Estimates for ideal, clean interfaces

Pbcn BiVO4(010) on Fm-3m SrCl2(110) by ML-r²SCAN+rVV10 → work per unit area to separate the interface into two free surfaces 0.62 J m⁻²